Crystal  Method  Interface energy [J/m²]
Ti$_{3}$Au/Si(100) stack, with segregated Cl  ML-r2SCAN meta-GGA  -0.01